Compound	Symmetry	Theory	Result
ZrFe5B2	Immm, No. 71	ML-r2SCAN, quasi-harmonic to first order	r2SCAN-calculated average linear thermal expansivity at room temperature 8.0 ppm/K
BeZn3Te3S	Fdd2, No. 43	ML-DFT-r2SCAN	average linear thermal expansion coefficient at room temperature 8.9 ppm/K
Y2SnSe	I41/amd	ML-DFT-r2SCAN	average linear thermal expansion coefficient at room temperature 11.2 ppm/K
SrCa3Po4O12	P3m1	ML-DFT-r2SCAN	average linear thermal expansion coefficient at room temperature 10.1 ppm/K
Ga2SeS2	I41md, No. 109	ML-r2SCAN+rVV10	average linear thermal expansion coefficient at room temperature 9.0 ppm/K
CrBi	P63/mmc, No. 194	ML-DFT-r2SCAN	average linear thermal expansion coefficient at room temperature 14.2 ppm/K
Ra2VO2N2H	Pnma, No. 62	ML-DFT-r2SCAN	average linear thermal expansion coefficient at room temperature 14.4 ppm/K
Hf2GeWN6	Fddd, No. 70	ML-r2SCAN, quasi-harmonic to first order	r2SCAN-calculated average linear thermal expansivity at room temperature 4.7 ppm/K
Ba6Ca2Cu6SnRu2O20	R-3m	ML-DFT-r2SCAN	average linear thermal expansion coefficient at room temperature 11.0 ppm/K
V6RhNi	Pm-3, No. 200	ML-r2SCAN, quasi-harmonic to first order	r2SCAN-calculated average linear thermal expansivity at room temperature 7.0 ppm/K
Sr3In3AgSn2Au6	C2/m, No. 12	ML-r2SCAN, quasi-harmonic to first order	r2SCAN-calculated average linear thermal expansivity at room temperature 17.5 ppm/K
CaGeSe2	Pm, No. 6	ML-r2SCAN+rVV10, quasi-harmonic to first order	r2SCAN-calculated average linear thermal expansivity at room temperature 11.7 ppm/K
Sc2Fe3Pd	R-3m, No. 166	ML-r2SCAN, quasi-harmonic to first order	r2SCAN-calculated average linear thermal expansivity at room temperature 10.4 ppm/K
La2Zr2O7	Fd-3m	ML-r2SCAN, quasi-harmonic to first order	r2SCAN-calculated average linear thermal expansivity at room temperature 9.7 ppm/K
Au2FeSnS4	P212121, No. 19	ML-DFT-r2SCAN	average linear thermal expansion coefficient at room temperature 10.1 ppm/K
antiperovskite FeCo3N	-	ML-DFT-r2SCAN	average linear thermal expansion coefficient at room temperature 8.9 ppm/K
LuGa3O6	Pca21, No. 29	ML-r2SCAN, quasi-harmonic to first order	r2SCAN-calculated average linear thermal expansivity at room temperature 7.5 ppm/K
Ti6Al2GaIr3	P31	ML-r2SCAN, quasi-harmonic to first order	r2SCAN-calculated average linear thermal expansivity at room temperature 8.0 ppm/K
U2Ni2BPd	P3m1, No. 156	ML-r2SCAN, quasi-harmonic to first order	r2SCAN-calculated average linear thermal expansivity at room temperature 10.0 ppm/K
Zr2Ta4As3	P-31m, No. 162	ML-DFT-r2SCAN	average linear thermal expansion coefficient at room temperature 7.6 ppm/K
Tm2Ge3Te6	C2	ML-r2SCAN, quasi-harmonic to first order	r2SCAN-calculated average linear thermal expansivity at room temperature 16.0 ppm/K
Mn5V4HgIr8W2	P4/mmm, No. 123	ML-DFT-r2SCAN	average linear thermal expansion coefficient at room temperature 8.8 ppm/K
SeB2	I-4, No. 82	ML-DFT-r2SCAN	average linear thermal expansion coefficient at room temperature 4.9 ppm/K
V2Pt3	Cmcm, No. 63	ML-DFT-r2SCAN	average linear thermal expansion coefficient at room temperature 9.7 ppm/K
Li3Si2Sn2Ge2	P-62m	ML-r2SCAN, quasi-harmonic to first order	r2SCAN-calculated average linear thermal expansivity at room temperature 18.6 ppm/K
ZrTi3N4	R-3m, No. 166	ML-r2SCAN, quasi-harmonic to first order	r2SCAN-calculated average linear thermal expansivity at room temperature 7.6 ppm/K
HfB2 (hafnium diboride)	P63/mmc, No. 194	ML-DFT-r2SCAN	average linear thermal expansion coefficient at room temperature 5.0 ppm/K
Al3V5B2O20	Pm, No. 6	ML-r2SCAN, quasi-harmonic to first order	r2SCAN-calculated average linear thermal expansivity at room temperature 6.9 ppm/K
Sc3U4Tl21O48	C2, No. 5	ML-r2SCAN, quasi-harmonic to first order	r2SCAN-calculated average linear thermal expansivity at room temperature 7.7 ppm/K
Bi2Te3	R-3m	ML-r2SCAN+rVV10	average linear thermal expansion coefficient at room temperature 13.3 ppm/K
TiZnCu2	R3m, No. 160	ML-DFT-r2SCAN	average linear thermal expansion coefficient at room temperature 13.6 ppm/K
MgCu3TiB3P3O18	P-6c2, No. 188	ML-r2SCAN, quasi-harmonic to first order	r2SCAN-calculated average linear thermal expansivity at room temperature 3.1 ppm/K